ML-r2SCAN+rVV10 predicts that GaInBeSe₄(101) (No. 82) has a γ_surf of 0.66 J/m2.

ML-r²SCAN predicts that Bi₃Pt₅La₂(101) (No. 72) has a γ_surf of 0.68 J/m2.

ML-r2SCAN+rVV10 gives the (110) surface of Th2NaSb (Fm-3m) a γ_surf of 0.86 J/m2.

ML-r2SCAN+rVV10 predicts that Nb₂HgO₆(010) (No. 60) has a γ_surf of 0.90 J/m2.

ML-r²SCAN predicts that Rh₂Mo(151) (No. 63) has a γ_surf of 2.67 J/m2.

ML-r2SCAN+U+rVV10 gives the (511) surface of Na2Mg4O7 (C2/m) a γ_surf of 0.88 J/m2.

ML-r2SCAN+rVV10 gives the (10-1) surface of BiY3Se6 (P21/m) a γ_surf of 0.60 J/m2.

ML-r²SCAN gives Ge₂Se₃(001) (No. 12) a γ_surf of 0.03 J/m2.